Machine-learning estimates, not calculations

Compound	Theory	Remark	Work of separation [J/m²]
K(110)/Ta$_{2}$Si(101) (CuAl2 type)	surrogate r2SCAN+rVV10	this method has passed no lab check, and failed one on pairs that react	0.96
P63/mmc Tc(10-11) on P-62m CaAgAs(10-10)	surrogate r2SCAN+rVV10	this method failed a lab check: work of separation	2.77
cubic YP(100)/hexagonal CuAlO$_{2}$(10$\bar{1}$0) interface	surrogate r2SCAN+rVV10	this method failed a lab check: work of separation	0.69
hexagonal WC(10$\bar{1}$0)/tetragonal Pt$_{3}$Ge(101) interface	surrogate r2SCAN+rVV10	-	3.44
Pm-3m TbMg(110) on Fm-3m CaF2(110)	surrogate r2SCAN+rVV10	this method failed a lab check: work of separation	0.96
orthorhombic W$_{2}$C(101)/tetragonal YB$_{4}$(100) interface	surrogate r2SCAN+rVV10	-	3.99
P21/c Pd7Se2(001) on Pnma CoB(210)	surrogate r2SCAN+rVV10	-	2.87
rhombohedral Pt$_{3}$Te$_{4}$(0001)/bcc Na(110) interface	surrogate r2SCAN+rVV10	-	1.03
Hf(0001)/Mo$_{2}$N(001) (anti-anatase type)	surrogate r2SCAN+rVV10	this method has passed no lab check, and failed one on pairs that react	4.36
cubic LiZn(111)/cubic NbC(100) interface	surrogate r2SCAN+rVV10	-	1.53
D022 NbGa$_{3}$(101)/B20 PdGa(100) interface	surrogate r2SCAN+rVV10	-	2.64
P4/mmm MnPd(110) on Fd-3m HfW2(110)	surrogate r2SCAN+rVV10	-	4.04
P63/mmc MnAs(10-10) on Fm-3m HgF2(110)	surrogate r2SCAN+rVV10	this method failed a lab check: work of separation	2.19
Cd(0001)/BeAl$_{2}$O$_{4}$(101) (olivine type)	surrogate r2SCAN+rVV10	this method failed a lab check: a work of adhesion's change between two substrates	0.66
fcc Co(111)/monoclinic HfO$_{2}$(10$\bar{1}$) interface	surrogate r2SCAN+rVV10	this method failed a lab check: work of separation	1.69
cubic TiN(100)/trigonal Ni$_{2}$In$_{3}$(01$\bar{1}$1) interface	surrogate r2SCAN+rVV10	-	1.8
α2-Ti$_{3}$Al(10$\bar{1}$0)/orthorhombic InBr(010) interface	surrogate r2SCAN+rVV10	this method failed a lab check: work of separation	1.93
hexagonal Zr(10$\bar{1}$1)/orthorhombic BaPd(111) interface	surrogate r2SCAN+rVV10	-	2.37
fcc Au(110)/cubic PbTe(100) interface	surrogate r2SCAN+rVV10	this method failed a lab check: work of separation	1.21
I41/amd Mo2N(101) on P4/nmm ThOTe(001)	surrogate r2SCAN+rVV10	this method failed a lab check: work of separation	1.58
cubic GaP(100)/hexagonal TlInS$_{2}$(10$\bar{1}$0) interface	surrogate r2SCAN+rVV10	-	0.83
orthorhombic HfGeTe$_{4}$(010)/cubic Ge(110) interface	surrogate r2SCAN+rVV10	-	0.64
bcc Ta(100)/orthorhombic SrHfO$_{3}$(010) interface	surrogate r2SCAN+rVV10	this method failed a lab check: work of separation	1.84
P6/mmm YCu5(10-10) on Fm-3m Cu(111)	surrogate r2SCAN+rVV10	-	2.82